Surrogate-model predictions for possibly hypothetical materials (not calculations):

C<sub>6</sub>H<sub>18</sub>CaN<sub>2</sub>O<sub>7</sub> (C2/c)
functional: ML-r²SCAN and r²SCAN+rVV10
refractive index: 1.552

ordered Cs<sub>0.5</sub>K<sub>0.5</sub>Si<sub>0.5</sub>Ge<sub>0.5</sub>BO<sub>4</sub> (P-1)
functional: ML-r²SCAN and HSE06
refractive index: 1.585

RaTa2O6 (Cmcm)
functional: ML-hybrid DFT (HSE06)
refractive index: 2.06

Ag2Zr3Pt2GaIn3 (I-4m2)
functional: ML-HSEsol, of the electrons alone, at long wavelengths
refractive index: 4.44